- KIO4 [Pnma]: ML-r2SCAN (remark: without LO-TO splitting) highest optical phonon frequency at Γ 882 cm^-1
- amorphous Se49Te48S3: ML-r2SCAN (remark: a learned potential made the glass) static k value 23.9
- Hf5Al2 [Cmcm, orthorhombic], (010) surface plane: an ML model of the study of adsorption in HSE06+D4 (starting from r²SCAN's structures) E_ads(H) from HSE06+D4 -0.90 eV
- TiCo3 [Pm-3m, cubic]: ML-r2SCAN Drude plasma frequency 4.75 eV
- ordered Hf0.5Zr0.5GeO4 [Cm, monoclinic]: ML-r2SCAN shear modulus G 89 GPa
- C14H13FN2PdS [P-1, triclinic]: ML-HSE06 estimated VBM–CBM gap 3.26 eV
- WSi2 (110)/ZnTiO3 (0001) interface: ML-r²SCAN+rVV10 with HSE06 band edges (remark: this method failed a lab check) Schottky barrier height for electrons 1.53 eV
- WSi2N4 monolayer on a Ca2N electrode: ML-r²SCAN+rVV10 with HSE06 band edges (remark: this method failed a lab check) Schottky barrier height for electrons 0.20 eV